Surrogate-model predictions

With estimated HSE06, we obtain for a complex of substitutional molybdenum on the aluminum sublattice and substitutional zirconium on the aluminum sublattice in wurtzite AlN a defect-pair binding energy for Mo_Al(+2) + Zr_Al(+1) → Mo_Al–Zr_Al(+3) of -0.92 eV.